ML-r²SCAN gives a film of CoSi2 on ZnO(0001) an interfacial energy of -1.31 J/m².
ML-r²SCAN predicts that the (211) facet of Hf5Zn2CuIr3Pt in Fm-3m has a specific surface energy of 1.93 J/m².
ML-r²SCAN predicts that Au in Cu at 400 K has a grain boundary segregation free energy of -0.34 eV.
ML-r2SCAN+rVV10 gives Mo5Si3(100) [I4/mcm]/TaN(10-10) [P-6m2] (remark: this method failed a lab check) a work of separation W_sep of 2.83 J/m².
ML-HSE06+D3 predicts that YAlAs2 in I-42d has a predicted electronic band gap of 1.28 eV.
ML-r2SCAN+rVV10 with HSE06 band edges gives P-6m2 MoP(10-10) on P-3c1 Mg4Nb2O9(0001) (remark: this method failed a lab check) an n-type Schottky barrier height of 3.94 eV.
ML-r2SCAN+rVV10 predicts that Ra8Sb4H8C8O5 in I4/mmm has a bulk modulus B0 of 41.0 GPa.
ML-HSE06 + SOC gives the GaAs1−xSbx (x = 0.6875)/AlP heterojunction (substrate: In0.25Al0.75Sb(001)) (remark: this method failed a lab check) a hole barrier from GaAs0.3125Sb0.6875 into AlP of 0.85 eV.
ML-r²SCAN predicts that Ag8Rh7AsS16 in Cm has an electronic contribution to the dielectric constant from r2SCAN of 14.8.
ML-r²SCAN predicts that the (103) facet of La5Pd2Bi in I4/mcm has a specific surface energy of 0.81 J/m².
ML-r2SCAN+rVV10 gives melt-quenched amorphous AlBZrOxNy (Al:B:Zr = 57:34:9, O:N = 90:10) (remark: a learned potential made the glass) a formation energy per atom (E_form) of -2.83 eV per atom.
ML-r2SCAN+rVV10 predicts that La(111) deposited on FeB-type TiSi(110) (remark: this method failed a lab check) has a work of separation W_sep of 2.42 J/m².
ML-r2SCAN+U+rVV10 gives Tl6Cr3Cu2I6Cl12 in Ibca a conduction-band effective mass of 2.8 m₀.
ML-r2SCAN, quasi-harmonic to first order gives VZn7 in Fm-3m a mean linear thermal expansion coefficient at room temperature from r2SCAN of 19.8 10⁻⁶/K.
ML-r2SCAN+rVV10 gives Sb2Te3 monolayer in contact with TiTe2 a work of adhesion W_adh for rigid separation of 0.26 J/m².
ML-r2SCAN+rVV10 with HSE06 band edges predicts that R-3m Sb2Te3(0001) on Amm2 La4O4Se3(100) has a hole barrier from Sb2Te3 into La4O4Se3 of 0.36 eV.
ML-r2SCAN+rVV10 gives Bi3As in R-3m an E_form of 0.04 eV per atom.
ML-r²SCAN gives an amorphous SiO2/HfO2 gate stack with 3.6×10¹⁴ cations/cm² in its 50% Ba–50% La oxide dipole layer (remark: a learned potential made the glass; this method failed a lab check; the HfO2 is largely crystalline) a threshold voltage shift of -1.063 V.
ML-r²SCAN predicts that a neutral Ni vacancy in Co2NiIrOs4 in R-3m (Ni-rich) has a ΔEf of 1.95 eV.
ML-r2SCAN+rVV10 predicts that Pt(111) on TaN(10−11) (ε-TaN structure) (remark: this method failed a lab check) has a work of separation W_sep of 3.95 J/m².
ML-r2SCAN+U+rVV10 predicts that the (0001) facet of Na2TiCl6 in P-3m1 has an ionization potential of 8.16 eV.
ML-r2SCAN+U predicts that Zn5Ni24MnO30 in C2/m has an effective mass of a hole (m*h) of 4.8 m₀.
ML-r2SCAN with HSE06 band edges gives Zr2Rh on InGaAs2(110) (remark: this method failed a lab check) an n-type Schottky barrier height of -0.16 eV.
ML-HSE06 + SOC gives the Al0.75Ga0.25As0.1875Sb0.8125/InxAl1−xAs (x = 0.9375) heterojunction (substrate: AlSb(001)) (remark: this method failed a lab check) an electron barrier from Al0.75Ga0.25As0.1875Sb0.8125 into In0.9375Al0.0625As of -1.22 eV.
ML-r2SCAN+U predicts that BaTi2O4 in Pnma (remark: without LO-TO splitting) has a highest-frequency Γ mode without LO–TO splitting of 641 cm^-1.
ML-r²SCAN predicts that TaNb4Pd in P2/m has an ωp of 4.91 eV.
ML-HSE06 + SOC gives Zn0.8125Cd0.1875S0.1875Se0.8125/GaAs on GaAs0.1875P0.8125(110) (remark: this method failed a lab check) a hole barrier from Zn0.8125Cd0.1875S0.1875Se0.8125 into GaAs of -1.01 eV.
ML-r²SCAN gives V(Mg) (q = 0) in CaMgMn in P-62m (Mg-rich growth conditions) a ΔEf of 1.02 eV.
ML-r2SCAN+rVV10 with HSE06 band edges gives Fm-3m YSe(100) on R-3 CaMgC2O6(10-14) (remark: this method failed a lab check) an n-type Schottky barrier height of 1.46 eV.
ML-r²SCAN predicts that the (001) facet of Th4Cr3Pt9 in Pbcm has a specific surface energy of 1.52 J/m².
ML-r²SCAN gives a-Fe0.42Au0.35La0.23 (remark: a learned potential made the glass; the modulus is about 15% above a fully relaxed glass's) a modulus of elasticity of 60 GPa.
ML-r2SCAN+rVV10 gives BiOCl monolayer in contact with Pd(111) a work of adhesion W_adh for rigid separation of 0.61 J/m².